Values estimated by a neural network for known or invented materials (not simulated directly):

an ML model of a learned potential predicts that glassy Te0.7Se0.14Ge0.1Si0.06 has a ρ of 5.09 g/cm^3.
an ML model of a learned potential gives glassy silicon magnesium oxynitride (Si0.91Mg0.09O1.586N0.216) a ρ of 2.37 g/cm^3.
an ML model of a learned potential gives glassy Se0.62Si0.23Ge0.15 a ρ of 3.51 g/cm^3.
an ML model of a learned potential predicts that glassy silicon yttrium titanium oxynitride (Si0.75Y0.2Ti0.05O1.707N0.129) has a ρ of 2.89 g/cm^3.